Approximate values from a learned model for possibly hypothetical materials:

formula; functional; remark; result
gallium arsenide/In0.1875Ga0.8125As0.75Sb0.25 heterojunction, pseudomorphic on GaAs(001); ML-HSE06+SOC; this method failed a lab check; conduction band discontinuity ΔEc (positive if higher in In0.1875Ga0.8125As0.75Sb0.25) -0.12 eV
Zn0.125Cd0.1875Mg0.6875S/Hg0.0625Mg0.9375S0.625Se0.375 on ZnSe(001); ML-HSE06+SOC; this method failed a lab check; conduction band discontinuity ΔEc (positive if higher in Hg0.0625Mg0.9375S0.625Se0.375) -0.08 eV
germanium/AlP0.4375As0.5625 heterojunction, pseudomorphic on GaAs0.8125Sb0.1875(001); ML-HSE06+SOC; this method failed a lab check; conduction band discontinuity ΔEc (positive if higher in AlAs0.5625P0.4375) -0.09 eV
GaAs0.6875P0.3125/In0.25Al0.75P on AlAs0.6875P0.3125(001); ML-HSE06+SOC; this method failed a lab check; conduction band discontinuity ΔEc (positive if higher in In0.25Al0.75P) -0.29 eV
Ga0.6875In0.3125As/MgTe0.1875Se0.8125 heterojunction, pseudomorphic on InP(001); ML-HSE06+SOC; this method failed a lab check; conduction band discontinuity ΔEc (positive if higher in MgSe0.8125Te0.1875) 1.02 eV
GaAs0.625P0.375/AlAs0.375P0.625 on GaAs0.6875P0.3125(110); ML-HSE06+SOC; this method failed a lab check; conduction band discontinuity ΔEc (positive if higher in AlAs0.375P0.625) -0.41 eV
In0.5625Al0.4375As/CdSe on Al0.125Ga0.875Sb(110); ML-HSE06+SOC; this method failed a lab check; conduction band discontinuity ΔEc (positive if higher in CdSe) -0.11 eV
Ga0.8125In0.1875Sb/Ga0.3125In0.6875P heterojunction, pseudomorphic on InP(001); ML-HSE06+SOC; this method failed a lab check; conduction band discontinuity ΔEc (positive if higher in In0.6875Ga0.3125P) -0.34 eV
InP0.4375Sb0.5625/In0.1875Al0.8125As0.3125P0.6875 heterojunction, pseudomorphic on GaAs(001); ML-HSE06+SOC; this method failed a lab check; conduction band discontinuity ΔEc (positive if higher in In0.1875Al0.8125As0.3125P0.6875) 0.30 eV
gallium arsenide/ZnTe0.5625S0.4375 heterojunction, pseudomorphic on GaSb(001); ML-HSE06+SOC; this method failed a lab check; conduction band discontinuity ΔEc (positive if higher in ZnS0.4375Te0.5625) 0.84 eV
Ga0.125In0.875As/Al0.25In0.75P heterojunction, pseudomorphic on InP(001); ML-HSE06+SOC; this method failed a lab check; conduction band discontinuity ΔEc (positive if higher in In0.75Al0.25P) 0.79 eV
Sn/InP on GaAs(001); ML-HSE06+SOC; this method failed a lab check; conduction band discontinuity ΔEc (positive if higher in InP) -0.12 eV